Estimates, from a fitted model

# ML-estimated static dielectric constant; ML-estimated Young modulus [GPa]; ML-estimated band gap [eV]
PrAl0.9Fe0.1O3 = 22.4 280 3.40
Y2.514Ni0.481S0.2O3.8 = 14.4 179 2.97
BaZr(TiO3)3 = 40.9 175 3.38
PrYSe2O = 21.1 92 2.02
Ba1.96Sr0.04ErNbSc0.036O6.054 = 38.9 212 3.79
Tm0.2Dy1.8TeO2 (#139) = 19.7 100 2.05
CsNdTa2O7 = 46.1 149 3.86
Li2V2MgH4O10 = 6.8 73 3.33
La3Cd6Ga3Cu7O22 = 19.1 140 1.70
Na5In2AsSeO7 = 8.7 66 2.88
Sb4Si3O12 = 9.6 91 4.69
DyFe2S4Br = 12.3 46.6 0.92
Mn2C2O7 = 8.0 101 2.86
CaW0.97Mo0.03O4 = 10.6 93 4.69
B3SbO6 = 7.3 66 5.16
Sr2SmNbO6 = 30.4 172 3.86
Ca4GdY3O10 = 18.2 165 5.64
V3BiO9 = 27.5 77 2.09
Ba2Sr3Nb4O15 = 56 158 3.81
TlSi3Br13 = 5.2 12.2 4.11
AlBr0.45Cl2.55 (P4/mbm) = 4.91 17.3 6.38
Gd2Mg2SnS7 = 15.1 75 2.25
Li3Zr6Bi3C2O20 = 33.4 128 3.53
VTiRuO6 = 35.1 190 0.98